Machine-learning estimates for materials that may not exist:

ML-HSE06 with spin–orbit coupling gives In₀.₆₂₅Al₀.₃₇₅Sb/Hg₀.₁₂₅Zn₀.₁₂₅Mg₀.₇₅Te (substrate: GaSb(001)) (remark: this method failed a lab check) a conduction-band edge of Hg₀.₁₂₅Zn₀.₁₂₅Mg₀.₇₅Te above that of In₀.₆₂₅Al₀.₃₇₅Sb of 0.28 eV.

ML-DFT-PBEsol predicts that the (001) surface of YCoGe (P42/mmc) has a WF of 2.56 eV.

ML-DFT-r2SCAN gives the (100) monoclinic SrPr₄Ge₃O₁₃ surface (P2₁/m, #11) a surface energy γ of 0.96 J/m2.

ML-DFT-r2SCAN gives triclinic C₁₂H₈O₃S (P1̄, #2) (T = 300 K) an isotopically pure κ_ph of 1.68 W/m·K.

ML-HSE06+D3 predicts that trigonal SrIn₂SiTeS₅ (P3₁, #144) has a formation energy from the elements of -0.99 eV per atom.

ML-r2SCAN+rVV10 gives monoclinic Tl₃Pb₂SbS₆ (C2/m, #12) a m_h* of 0.34 m0.

ML-DFT-r2SCAN gives the (21̄1̄1) trigonal Sr₃₀Np₂Si₇N₃₃ surface (P312, #149) (from the bulk band edges) an ionization potential (IP) of 2.23 eV.

ML-r2SCAN+rVV10 with HSE06 band edges gives anatase-structured TiO₂(101) covered by Co(0001) an n-type SBH of 0.18 eV.

ML-r2SCAN+rVV10 with HSE06 band edges gives a NiGe(001) (Pnma) contact to SrWO₄(001) (I4₁/a) (remark: this method failed a lab check) an n-type SBH of 1.18 eV.

ML-DFT-r2SCAN gives crystalline HfTiN2 on amorphous ZrO2 (remark: a learned potential made the glass; this method failed a lab check) an effective workfunction Φ_eff of 3.54 eV.

ML-DFT-r2SCAN gives Co4Ni3Cu (I4/mmm) a predicted bandgap energy of 0.00 eV.

ML-r2SCAN+rVV10 predicts that SiC₂N₄(111) (Pn3̄m) covered by InP(110) (F4̄3m) (remark: this method failed a lab check) has a W_sep of 0.82 J/m2.

ML-DFT-r2SCAN gives tetragonal Cd₆Si₃Te₁₂Pb₂Se₆ (P4₂/m, #84) a shear modulus μ of 11.0 GPa.

ML-r2SCAN+rVV10 with HSE06 band edges predicts that a LaRh₂(100) (Fd3̄m) contact to ZnSe(100) (F4̄3m) (remark: this method failed a lab check) has an n-type SBH of 0.99 eV.

ML-r2SCAN+rVV10 gives the Fe(100)/ML GaTe junction a work of adhesion W_adh for rigid separation of 1.55 J/m2.

ML-r2SCAN with HSE06 band edges predicts that AlGaN₂(101̄0) contacted by AuGa₂ (remark: this method failed a lab check) has an n-type SBH of 1.83 eV.

ML-r2SCAN+rVV10 gives a-Se₅₀Si₂₉Ta₂₁ (remark: a learned potential made the glass) a density (d) of 5.64 g/cm3.

ML-r2SCAN+rVV10 with HSE06 band edges predicts that the Bi₂Te₃(0001) (R3̄m)/ZnSb(001) (Pbca) heterointerface has a valence-band edge of Bi₂Te₃ above that of ZnSb of -0.82 eV.

ML-PBE0 predicts that ZnCl2 (I-43m) has an ε_∞ of 2.63.

ML-DFT-r2SCAN predicts that amorphous SiO2/HfO2 with an oxide layer of 75% Ti and 25% Al (remark: a learned potential made the glass; this method failed a lab check; the HfO2 is largely crystalline) has a V_th shift of 0.006 V.

ML-HSE06 on a learned potential's paths gives O migration by the vacancy mechanism in Y2O3 (Ia-3) (charge: -2, path: the easiest) a migration barrier of 0.97 eV.

ML-DD-RSH-CAM with spin-orbit coupling gives KAsO3 (P-1) a predicted bandgap energy of 8.44 eV.

ML-DFT-r2SCAN predicts that amorphous B57Y28Al15 oxide (remark: a learned potential made the glass) has a zero-frequency dielectric constant of 8.7.

ML-r2SCAN with HSE06 band edges predicts that Nᵢ in cubic germanium nitride (Fd3̄m, #227) (growth conditions giving the lowest defect formation energy) (remark: further charges may be stable) has a formation energy for E_F in the middle of the band gap of 5.78 eV.